Estimates, from a fitted model

Columns: ML-estimated E_g [electron-volts]; ML-estimated hardness [GPa]; ML-estimated volume per atom [Å³ per atom]
Ca₉Mn₄Bi₈.₇₃N₀.₂₇: 0.29 1.90 30
GaCdSbTe: 1.0 2.28 31
HgIn₁.₉₆Al₀.₀₄Te₄: 1.0 1.26 34
AgCl₆Rb₃Zn: 4.5 0.73 29
CaSm2Si3O10: 6.7 8.2 12.8
Na₂Pd₃Se₄: 1.0 1.44 21
CoOsSb₆: 0.27 5.2 23
Zn₀.₈₈Hf₀.₁₂O: 3.4 5.6 12.2
Mn₂Na₃O₄: 2.0 4.20 12.3
CrCu₂F₆H₈O₄Rh₈: 1.5 4.64 10.1
Ga₀.₉₅In₀.₀₅As [F-43m]: 1.3 6.4 23
MgO₆SSr₂: 6.1 7.7 11.6
CdSe₀.₀₁Te₀.₉₉ [F-43m]: 1.5 0.59 33
TbP₀.₉In₂.₁S₆: 2.0 2.57 22
AlGe₄La₄Na₃Se₁₇: 2.2 2.59 27
Ho₀.₇NbEr₀.₃O₄: 4.8 5.7 12.3
Li₃O₈P₂Yb: 4.1 6.9 10.9
Cu₂K₂O₄Ti: 2.6 3.75 16.0
K3GaP2: 1.5 1.72 30
Fe₂N₃Ta: 0.8 11.7 10.0
quadruple perovskite Bi₂CdCl₁₂Cs₄: 3.3 0.84 33
K₂In₃Cu₀.₉Ag₀.₁Se₆: 1.6 1.35 29
Co0.94Ni0.06Nb2O6: 2.5 8.0 11.3
GaSeTe₅: 0.74 1.23 31
Cu₃PS₀.₆₁Se₃.₃₉: 1.5 2.76 20
RbMn₀.₂Cd₀.₈Br₃ [P6₃/mmc]: 3.5 0.52 33
Mg₈O₂₄Re₂W₃: 2.8 7.4 10.9
Dy0.9Y0.1VO4: 3.7 6.6 13.4
CdGeSe₄Sr: 2.5 2.17 28
BaGe₂H₆O₈: 5.2 2.65 11.3
CsGdF3: 2.5 2.75 19.7
TbRh0.9Pt0.1O3: 1.6 12.6 11.6